Estimates from a network trained on simulations for materials that may not exist (not calculations):

We ran ML-GW (G0W0 from HSE06) on SnTiO4 in Cmmm and found that its estimated bandgap energy is 4.10 eV.
When the zirconium silicon telluride–single-layer MoSSe (S side down) interface is calculated with ML-r²SCAN+rVV10, the Wad (unrelaxed) is 0.29 J m-2.
We ran ML-r²SCAN+D3 on amorphous Ga17Ge8As7Te68 (remark: a learned potential made the glass) and found that its estimated band gap (tail states excluded) is 0.99 eV.
We ran ML-r²SCAN+rVV10 with HSE06 band edges on Fm-3m RbCl(100) on Pmn21 Cu2HgSiSe4(010) and found that its band offset VBM(RbCl) − VBM(Cu2HgSiSe4) is -2.20 eV.
We ran ML-r2SCAN on CuNd2O4 in Cmce and found that its electronic dielectric permittivity εel (r2SCAN meta-GGA) is 5.67.
When W4Ta3 in Immm is calculated with ML-r2SCAN (remark: without LO-TO splitting), the highest-frequency Γ mode without LO–TO splitting is 223 cm^-1.
We ran ML-r²SCAN+rVV10 on a film of Mn3Ga(112) on Ti2AlC(0001) (remark: this method failed a lab check) and found that its ideal work of separation (W_sep) is 4.00 J m-2.
When copper(111) on baddeleyite-type zirconia(111) is calculated with ML-r²SCAN+rVV10 with HSE06 band edges, the Ec − EF at the interface is 1.37 eV.
We ran ML-r2SCAN on IrNi3La3 in Cmcm and found that its modulus of rigidity is 15.7 GPa.
We ran ML-r²SCAN+rVV10 on Ga4CdSi2TeAs4 in Pm and found that its ΔEf is -0.26 eV/atom.
We ran ML-r2SCAN on RbHg2F5 in I4/mcm and found that its hole eff. mass is 5.2 mₑ.
When amorphous Ge15Se62S8Te15 is calculated with ML-r²SCAN+rVV10 (remark: a learned potential made the glass), the Young's modulus E is 13.9 GPa.